Approximate values from a learned model

[ML-r2SCAN+rVV10 with HSE06 band edges] CaO2H2 (0001)/ZnSe (111)A heterojunction: valence band offset (film relative to the substrate) = -2.71 eV
[ML-RPBE] Mo2S4Te2W [P3m1, #156], (11-20) face: ΔE_ads(OOH) at the RPBE level = 2.78 eV